Machine-learning estimates, not calculations

Q: What does ML-predicted HSE06 give for the first-neighbour pair formed by an interstitial N atom and Ga substituting for C in 4H-SiC (remark: shallow levels aren't counted)?
A: The depth of the 0/-1 level below the CBM is 0.85 eV.

Task: estimate the ML-HSE06 result for a nearest-neighbor pair of a N interstitial and substitutional In on the Ga sublattice in β-Ga2O3 (C2/m) (remark: shallow levels aren't counted).
Answer: depth of the 0/-1 level below the CBM 1.42 eV